Machine-learning estimates for possibly hypothetical materials:

| crystal | symmetry | theory | remark | top optical phonon [cm-1] |
|---|---|---|---|---|
| CsLa3F10 | Fm-3m | ML-r²SCAN | without LO-TO splitting | 439 |
| In4SiS8 | R3m | ML-HSEsol | without LO-TO splitting | 463 |
| Sr3AlF9 | Pnma | ML-r²SCAN | without LO-TO splitting | 663 |
| LaGaSe2 | C2 | ML-r²SCAN | without LO-TO splitting | 229 |
| Ge8Pd9O34 | C2/m | ML-r2SCAN+rVV10 | without LO-TO splitting | 748 |
| SrZnO2 | Pna21 | ML-r²SCAN | without LO-TO splitting | 580 |
| Pd(SO3)2 | P21/c | ML-r2SCAN+rVV10 | without LO-TO splitting | 1095 |
| Ca4BiBr5 | Cmmm | ML-r2SCAN+rVV10 | without LO-TO splitting | 233 |